# Properties predicted by machine learning for possibly hypothetical materials (not simulated directly)

With ML-r2SCAN, we obtain for the (20-25) facet of Ca2MgRh3 in No. 166 an electron work function of 3.12 eV.
With ML-r2SCAN, we obtain for the (001) facet of La3PtCu3 in No. 63 an electron work function of 3.01 eV.
Calculations on the (111) facet of ZnPt3 in No. 221 with ML-PBEsol yield an electron work function of 5.32 eV.
With ML-r2SCAN+rVV10, we obtain for the (001) facet of Sr5Ag2N in No. 69 an electron work function of 2.84 eV.